Machine-learning estimates, not calculations

Crystal; Theory; Remark; Interfacial work of separation [J m-2]
RbHoO2 (0001) [R-3m] on BN (0001) [P63/mmc]; ML-estimated r2SCAN+rVV10; -; 0.19
NbSb2 (20-1) [C2/m] on NaCl (100) [Fm-3m]; ML-estimated r2SCAN+rVV10; this method failed a lab check: work of separation; 0.23
Sc2C (01-11) [P-3m1] on Mo (111) [Im-3m]; ML-estimated r2SCAN+rVV10; -; 3.08
ScAlN2 (010) [Pmc21] [wurtzite (10-10)] on TiNiSn (110) [F-43m]; ML-estimated r2SCAN+rVV10; -; 2.21